Values estimated by a neural network for materials that may not exist

La₃Fe₅O₁₂ garnet was studied in ML-r²SCAN+U, where its electron effective mass mn* (density of states) equals 1.65 m₀. Within ML-r2SCAN meta-GGA, Na₂PaNpN₄ [P2/m] is found to have an electron effective mass mn* (density of states) of 6.1 m₀. Within ML-r²SCAN+U, CuZr3V2(PO4)6 [P1] is found to have an electron effective mass mn* (density of states) of 13.2 m₀. SiF₆ [Pnma] was studied in ML-r²SCAN+rVV10, where its electron effective mass mn* (density of states) equals 3.5 m₀. NaYAs₂O₇ [C2] was studied in ML-r2SCAN meta-GGA, where its electron effective mass mn* (density of states) equals 0.49 m₀. Within ML-r²SCAN+rVV10, C₆H₄Cl₂Se₂NiS [Pmma] is found to have an electron effective mass mn* (density of states) of 5.7 m₀. Within ML-r²SCAN+U, CuCoGa₄O₈ [F-43m] is found to have an electron effective mass mn* (density of states) of 0.98 m₀. Within ML-r²SCAN+rVV10, MnGe₆O₈ [R-3] is found to have an electron effective mass mn* (density of states) of 2.13 m₀. Zn₂Ga₂Se₂S₃ [P-3m1] was studied in ML-r²SCAN+rVV10, where its electron effective mass mn* (density of states) equals 0.202 m₀. Within ML-r²SCAN+rVV10, RbNbOBr2Cl2 [C2] is found to have an electron effective mass mn* (density of states) of 5.1 m₀. Na₇N₂I [R3m] was studied in ML-r2SCAN meta-GGA, where its electron effective mass mn* (density of states) equals 0.256 m₀. CdTi(PO₄)₂ [C2/m] was studied in ML-r2SCAN meta-GGA, where its electron effective mass mn* (density of states) equals 7.1 m₀. Within ML-HSE06 hybrid DFT, La4FeS7 [C2/m] is found to have an electron effective mass mn* (density of states) of 1.86 m₀. MgCd2ZnTe4 [I-4] was studied in ML-r²SCAN+rVV10, where its electron effective mass mn* (density of states) equals 0.129 m₀. Within ML-r2SCAN meta-GGA, Li₂AgF₆ [C2/m] is found to have an electron effective mass mn* (density of states) of 10.3 m₀. Within ML-r²SCAN+U, Bi₂MgV₃(PO₄)₆ [P1] is found to have an electron effective mass mn* (density of states) of 10.8 m₀.